Estimates, from a fitted model

For each compound: ML-estimated band gap [electron volts]; ML-estimated melting temperature [K]; ML-estimated atomic volume [Å³]; ML-estimated Young's modulus [GPa]
InS0.1Se0.9: 1.33 1100 28.1 40.0
Li2La3CeS7: 2.26 1700 22.5 85
NaHoP2S6 [No. 14]: 2.73 1100 21.7 42.4
In1.82Sn0.18O3: 3.71 1900 12.70 169
calcium monophosphide: 1.11 1700 24.3 83
Gd4S3O4: 2.63 1900 17.52 113
SAuF7: 3.95 240 15.20 10.0
KMn0.95Co0.05Sb: 0.74 1100 29.3 37.3
BiV2HoO8 [No. 141]: 2.69 1700 13.80 113
NaN0.95C0.05O2: 3.33 560 13.54 26.3
Ba0.9K0.1O2: 3.81 1400 16.83 73
Eu1.92B0.08MnGe2S6O: 2.35 1300 22.9 56
BaNa2V2O8: 3.11 1300 14.25 68
AgBiSe0.8S0.48O0.12Te0.6: 0.43 970 25.1 44.3
KGd2CuTe4: 1.15 1400 31.2 46.9
Li0.018Cu1.782S: 2.15 1200 15.36 69
Cu11P6O26: 2.77 1300 11.02 107
Li2CdSi2S6 [Cc]: 3.74 1100 20.9 48.4
TaTl3Se4: 1.75 900 30.4 19.6
PbPrIO2: 3.17 1500 22.7 57
HgGdRbSe3: 2.44 1200 29.6 39.9
CuSbZnS1.5Se1.5: 1.34 950 22.0 60
Ge0.15Ca0.85S [No. 225]: 3.15 1900 22.9 94
Pb0.8Si0.2Te: 0.52 1000 32.4 49.1